The numbers that follow are not calculations or measurements: all are machine-learned estimates of what the specified method would give. Some random noise has been added.

The estimated HSE06 neutral binding energy (referenced to the two isolated neutral defects, positive if pairing is favoured) for the Ba_Cd substitutional defect immediately neighbouring an extra B atom between lattice sites in CdTe (F-43m) is 0.49 eV.
In the estimated r2SCAN description of In substituting for Ge located at the Ge(001)/LaPb3 boundary (remark: an idealized interface), the interfacial dopant segregation energy is -0.98 eV.
Checked the estimated HSE06 defect-defect binding energy for a complex of a single P atom replacing O and the H interstitial at nearest-neighbour separation in hafnon, HfSiO4 (remark: all defects neutral) and got 4.28 eV.
The interface segregation energy (lowest-energy interface site minus semiconductor bulk site) obtained with estimated r2SCAN for Sn substituting for Si sitting between the BaGe film and the Si(111) surface (remark: an idealized interface) is about -0.8 eV.
The estimated r2SCAN prediction for the segregation energy (energy change on moving the dopant from inside the semiconductor to its most stable interface site) of one vanadium atom in an interstitial position at an interface site in the Sr (fcc)/Si(001) stack (remark: an idealized interface) is -1.89 eV.
For the best-site segregation energy for Pt at an interstitial site located at the Si(111)/PtGe boundary (remark: an idealized interface), the estimated r2SCAN value is -1.8 eV.
Next is Bi at a site normally held by Si at the Si(111) face beneath a layer of HfH2 (relaxed from COD 2310961) (remark: an idealized interface), where estimated r2SCAN puts the dopant segregation energy (best interface site relative to the semiconductor interior, negative if the interface is preferred) at about -1.1 eV.
This section concerns the MoN (rock salt)/Si(001) heterointerface hosting an interstitial Sc atom (remark: an idealized interface), whose segregation energy (dopant energy at the best interface site minus that inside the semiconductor) in estimated r2SCAN is -2.31 eV.
For the Ge-on-Mo substitution with vanadium on the Mo sublattice as its nearest neighbour in monolayer MoS2 (remark: all defects neutral), we find the estimated HSE06 defect-defect binding energy to be 0.8 eV.
According to estimated r2SCAN+rVV10, the film-substrate work of separation (including relaxation, with the impurity remaining on the surface where it is more stable) for bixbyite-type Sc2O3(110) covered first with 7.3e14 Mn atoms per square centimetre and then with Fe(110) (remark: this method failed a lab check: a work of adhesion's change between two substrates) equals about 2.5 J/m².
For the relaxed separation work (lower of the values for leaving the impurity on the film or on the substrate) for the Al(001)-on-HfSi2(111) (C49 structure) interface carrying an amount of N equivalent to 1/3 ML (remark: not checked against measurements), the estimated r2SCAN value is 1.7 J/m².
We report the estimated r2SCAN interfacial segregation energy for a single Ga atom replacing Ge at the interface of Gd3Si5 on Ge(110) (remark: an idealized interface) as -0.6 eV.
According to estimated r2SCAN+rVV10, the relaxed interfacial work of separation for Sn(100) on Mo-ended Mo2B(001) (CuAl2 structure) with H at a dose of 4.4e14 cm^-2 where the two meet (remark: this method has passed no lab check, and failed one on pairs that react) equals 2.2 J/m2.
Result for H on the O sublattice and interstitial C in adjacent positions in the HfZrO4 (Pc) lattice, estimated HSE06 level, binding energy (cost of moving the two defects far apart, all species neutral): 1.36 eV.
What does estimated r2SCAN give for the dopant segregation energy (best interface site relative to the semiconductor interior, negative if the interface is preferred) of a single B interstitial at the Pt/SiGe(110) interface (remark: an idealized interface)? -2.5 eV.
We consider interstitial Fe at the interface that Si(001) forms with amorphous In0.9P0.1O1.6 (remark: an idealized interface; a learned potential made the glass), for which the estimated r2SCAN dopant segregation energy (best interface site relative to the semiconductor interior, negative if the interface is preferred) is about -0.2 eV.
Q: What is the estimated HSE06 incremental interstitial binding energy for Ni at an interstitial site bound to the Mg4V cluster in silicon (remark: all defects neutral)? A: 2.1 eV.
The estimated r2SCAN+rVV10 number for the relaxed work of separation (impurity left on the energetically preferred surface) of W(110) bonded to N-ended TaN(11-21) (ε-TaN structure) with Cl at an areal density of 12.9 nm^-2 in between (remark: this method has passed no lab check, and failed one on pairs that react) is about 2.4 J/m².
